Machine-learning estimates for materials that may not exist:

| Compound | Symmetry | System | Functional | Result |
|---|---|---|---|---|
| BeS4SnTl2(110) surface | No. 121 | from the bulk band edges | ML-DFT-HSE06 | conduction band minimum below the vacuum level 3.42 eV |
| Bi2MgTe4 | No. 166 | - | ML-r2SCAN+rVV10 and r2SCAN | ⟨ħω_LO⟩ 16.9 meV |